These calculated values have been blurred a little, so none is exact

monoclinic HfO2, lithium interstitial neighboring sulfur on the oxygen site
functional: approximate HSE
remark: a level of S_O–Li_i may be missing
binding energy E_b (Fermi level in the middle of the gap, > 0 is attractive): 0.11 eV